Approximate values: calculated results with some random noise added.

The approximate DFT-HSE06 number for the migration energy barrier along the [0 0 1] direction of migration of the B interstitial in monoclinic hafnium dioxide (3+ charge state) is 0.7 eV.
If you need the ΔE_m for 3D migration for migration of the Mo interstitial in diamond-cubic germanium (neutral charge state) (remark: At the highest saddle the closed shell isn't the lowest electronic state; If the spin changes on the way, to 2 unpaired electrons, the barrier in r2SCAN in the smaller cell could be as low as 0.80 eV; If the spin changes on the way, to 4 unpaired electrons, the barrier in r2SCAN could be as low as 0.80 eV; If the spin changes on the way, to 4 unpaired electrons, the barrier in HSE06 could be as low as 0.87 eV), approximate DFT-r2SCAN gives 2.26 eV.
With exchange and correlation described by approximate DFT-HSE06, the ΔE_m for 3D migration for migration of the Sn interstitial in diamond-cubic carbon (2+ charge state) (remark: r2SCAN's barrier changed by -0.55 eV from the smaller supercell to the larger, so it may not be converged in the cell's size; In r2SCAN a form with the displaced host atom further from the guest, or the host further rearranged, lies up to 0.5 eV below the lowest compact form) is about 4.77 eV.
Checked the approximate DFT-r2SCAN migration energy barrier along the [0 1 0] direction for F migration by the vacancy mechanism in Al2O3 (C2/m, θ-phase, on O's site, paired with a vacancy of O, charge +3) (remark: The guest and the vacancy have formal charges of one sign, so they may repel, and be kept together only by the definition) and got about 1.68 eV.
The approximate DFT-r2SCAN result for the migration energy barrier along the [0 1 0] direction of migration of the Mn interstitial in ordered crystalline indium gallium zinc oxide (3+ charge state, unpaired electrons: 4) (remark: In r2SCAN a form with the displaced host atom further from the guest, or the host further rearranged, lies up to 0.1 eV below the lowest compact form) is 1.2 eV.
What does approximate DFT-HSE06 give for the ΔE_m for 3D migration of Ar migration by the interstitial mechanism in CaF2 (Fm-3m, fluorite-type, charge 0)? about 1.49 eV.
The migration energy barrier along the [0 1 0] direction for migration of the Cu interstitial in θ-aluminium oxide (1+ charge state), according to approximate DFT-HSE06, is 0.5 eV.
The short answer is that the approximate DFT-r2SCAN ΔE_m for 3D migration for Cd-vacancy-assisted migration of Cd-site Mg in zinc-blende cadmium(II) telluride (2- charge state) is about 1.09 eV.
The entry for Cu-vacancy-assisted migration of Cu-site Au in fcc copper records the approximate DFT-r2SCAN ΔE_m for 3D migration as about 0.52 eV.
With the approximate DFT-r2SCAN functional, the migration barrier within the (0 0 1) plane for Zn-vacancy-assisted migration of Zn-site Ca in wurtzite zinc(II) oxide (2- charge state) works out to about 1.4 eV.
Evaluating the migration energy barrier along the [0 0 1] direction for Mo migration by the interstitial mechanism in HfSiO4 (I41/amd, zircon-type, charge +2, unpaired electrons: 2) with approximate DFT-r2SCAN gives about 1.20 eV.
Using approximate DFT-HSE06, we find that the ΔE_m for 3D migration for migration of the Pt interstitial in zinc-blende boron monoarsenide (neutral charge state) is about 1.2 eV.
We report the approximate DFT-r2SCAN migration barrier within the (0 0 1) plane for migration of the Ti interstitial in tetragonal stannous oxide (2+ charge state) (remark: r2SCAN's barrier changed by +0.40 eV from the smaller supercell to the larger, so it may not be converged in the cell's size) as 2.29 eV.
We report the approximate DFT-HSE06 ΔE_m for 3D migration for migration of the F interstitial in tetragonal strontium titanium oxide (1+ charge state) (remark: r2SCAN's barrier changed by +0.56 eV from the smaller supercell to the larger, so it may not be converged in the cell's size; At the highest saddle the closed shell isn't the lowest electronic state) as 3.1 eV.
Approximate DFT-r2SCAN puts the ΔE_m for 3D migration for Mn migration by the interstitial mechanism in TiO2 (I41/amd, anatase, charge +3, unpaired electrons: 4) at 0.97 eV.
The short answer is that the approximate DFT-r2SCAN ΔE_m for 3D migration for migration of the Ru interstitial in bixbyite yttrium(III) oxide (2+ charge state) (remark: At the highest saddle the closed shell isn't the lowest electronic state; If the spin changes on the way, to 2 unpaired electrons, the barrier in r2SCAN could be as low as 3.00 eV; If the spin changes on the way, to 2 unpaired electrons, the barrier in HSE06 could be as low as 3.08 eV; If the spin changes on the way, to 4 unpaired electrons, the barrier in r2SCAN in the smaller cell could be as low as 3.35 eV) is 4.1 eV.
